Machine-learning estimates, not calculations

{"compound": "Im-3m Ta(110) on Pn-3m Cu2O(110)", "method": "ML-predicted r²SCAN+rVV10", "remark": "this method failed a lab check: work of separation", "ideal work of separation [J/m^2]": 3.27}
{"compound": "cubic Mo3Si(111)/cubic Mo3Ge(100) junction", "method": "ML-predicted r²SCAN+rVV10", "ideal work of separation [J/m^2]": 4.79}
{"compound": "tetragonal TiAl3(101)/tetragonal CoPt(001) junction", "method": "ML-predicted r²SCAN+rVV10", "ideal work of separation [J/m^2]": 4.37}
{"compound": "Pm-3m ErMg(111) on R-3m PdCoO2(0001)", "method": "ML-predicted r²SCAN+rVV10", "ideal work of separation [J/m^2]": 5.69}
{"compound": "Fm-3m TbAs(100) on I-4 Zr3Te(100)", "method": "ML-predicted r²SCAN+rVV10", "ideal work of separation [J/m^2]": 1.86}
{"compound": "AlB2-type ThNi2(10-11)/cubic LaMg(100) junction", "method": "ML-predicted r²SCAN+rVV10", "ideal work of separation [J/m^2]": 2.22}
{"compound": "orthorhombic Nb2C(100)/cubic V3Ge(100) junction", "method": "ML-predicted r²SCAN+rVV10", "ideal work of separation [J/m^2]": 4.98}
{"compound": "Fm-3m RbBr(100) on P-3m1 SrZn2P2(0001)", "method": "ML-predicted r²SCAN+rVV10", "ideal work of separation [J/m^2]": 0.37}
{"compound": "orthorhombic NiSi(001)/orthorhombic La3TaO7(110) junction", "method": "ML-predicted r²SCAN+rVV10", "remark": "this method failed a lab check: work of separation", "ideal work of separation [J/m^2]": 1.38}
{"compound": "trigonal Ni2In3(0001)/palmierite-type Ba3V2O8(0001) junction", "method": "ML-predicted r²SCAN+rVV10", "remark": "this method failed a lab check: work of separation", "ideal work of separation [J/m^2]": 0.37}
{"compound": "tetragonal CuGaSe2(101)/cubic CuI(110) junction", "method": "ML-predicted r²SCAN+rVV10", "ideal work of separation [J/m^2]": 0.48}
{"compound": "monoclinic ZnV2O6(201)/tetragonal PbTiO3(210) junction", "method": "ML-predicted r²SCAN+rVV10", "ideal work of separation [J/m^2]": 1.53}
{"compound": "hexagonal ZnO(11-20)/orthorhombic Ag2O3(010) junction", "method": "ML-predicted r²SCAN+rVV10", "ideal work of separation [J/m^2]": 1.55}
{"compound": "perovskite LaLuO3(001)/cubic GaSb(110) junction", "method": "ML-predicted r²SCAN+rVV10", "ideal work of separation [J/m^2]": 1.27}
{"compound": "monoclinic NbTe2(10-1)/rhombohedral AgScO2(01-12) junction", "method": "ML-predicted r²SCAN+rVV10", "remark": "this method failed a lab check: work of separation", "ideal work of separation [J/m^2]": 0.31}
{"compound": "P42/mnm IrO2(100) on F-43m ScPtSb(110)", "method": "ML-predicted r²SCAN+rVV10", "remark": "this method failed a lab check: work of separation", "ideal work of separation [J/m^2]": 3.22}